Estimates for ideal, clean interfaces

Zn(0001)/Nb₃B₂(100) interface; surrogate r2SCAN+rVV10; interfacial work of separation: 3.05 J/m^2
Pd₃Te₂(110)/KDyS₂(0001) interface; surrogate r2SCAN+rVV10 (remark: this method failed a lab check: work of separation); interfacial work of separation: 0.51 J/m^2
ScSb(100)/Li(110) interface; surrogate r2SCAN+rVV10; interfacial work of separation: 1.47 J/m^2
Mo₃Al₂C(100)/LiGa(100) interface; surrogate r2SCAN+rVV10; interfacial work of separation: 3 J/m^2
Im-3m V(100) on P63/mmc TaS2(0001); surrogate r2SCAN+rVV10; interfacial work of separation: 3.15 J/m^2
wolframite-type MgWO₄(010)/Os(0001) interface; surrogate r2SCAN+rVV10 (remark: this method failed a lab check: a work of adhesion's change between two substrates); interfacial work of separation: 1.03 J/m^2
SrTl(100)/BaMoO₄(101) interface; surrogate r2SCAN+rVV10 (remark: this method failed a lab check: work of separation); interfacial work of separation: 0.88 J/m^2
F-43m CdS(110) on Pm-3m BaZrO3(100); surrogate r2SCAN+rVV10; interfacial work of separation: 0.7 J/m^2
Pnma LaLuO3(001) on Pm-3m CsBr(110); surrogate r2SCAN+rVV10; interfacial work of separation: 0.71 J/m^2
TiSe(101̄0)/PrCd(100) interface; surrogate r2SCAN+rVV10; interfacial work of separation: 1.69 J/m^2
P63/mmc CuS(0001) on I41/amd NbBO4(100); surrogate r2SCAN+rVV10 (remark: this method failed a lab check: work of separation); interfacial work of separation: 0.65 J/m^2
rhombohedral oxyfluoride-type YOF(0001)/Ca(111) interface; surrogate r2SCAN+rVV10 (remark: this method failed a lab check: a work of adhesion's change between two substrates); interfacial work of separation: 0.54 J/m^2
TiRe(110)/Dy(101̄0) interface; surrogate r2SCAN+rVV10; interfacial work of separation: 3.34 J/m^2
Pd₂Si(101̄0)/TiRu(110) interface; surrogate r2SCAN+rVV10; interfacial work of separation: 4.07 J/m^2
Nb₂GaC(101̄0)/WC(101̄0) interface; surrogate r2SCAN+rVV10; interfacial work of separation: 2.86 J/m^2
Ir₂P(111)/K₂Se(111) interface; surrogate r2SCAN+rVV10 (remark: this method failed a lab check: work of separation); interfacial work of separation: 0.6 J/m^2
rhombohedral MoB2-type MoB₂(011̄2)/Ti(0001) interface; surrogate r2SCAN+rVV10 (remark: this method has passed no lab check, and failed one on pairs that react); interfacial work of separation: 5.95 J/m^2
Sr-terminated cubic perovskite-type SrMoO₃(001)/Mg(0001) interface; surrogate r2SCAN+rVV10 (remark: this method has passed no lab check, and failed one on pairs that react); interfacial work of separation: 0.87 J/m^2
R-3m Ti8C5(0001) on Fd-3m LuRh2(111); surrogate r2SCAN+rVV10; interfacial work of separation: 5.35 J/m^2
W₂C(010)/Nb₂Se(100) interface; surrogate r2SCAN+rVV10; interfacial work of separation: 3.21 J/m^2
baryte-type BaSO₄(100)/Pb(111) interface; surrogate r2SCAN+rVV10 (remark: this method failed a lab check: a work of adhesion's change between two substrates); interfacial work of separation: 0.37 J/m^2
MgPdF₆(011̄2)/SnWO₄(010) interface; surrogate r2SCAN+rVV10; interfacial work of separation: 1.67 J/m^2
P4/mbm YB4(001) on R-3c AlF3(01-12); surrogate r2SCAN+rVV10 (remark: this method failed a lab check: work of separation); interfacial work of separation: 1.6 J/m^2
R-3m Bi(0001) on R-3m Ge4As2Te7(0001); surrogate r2SCAN+rVV10 (remark: this method failed a lab check: work of separation); interfacial work of separation: 0.31 J/m^2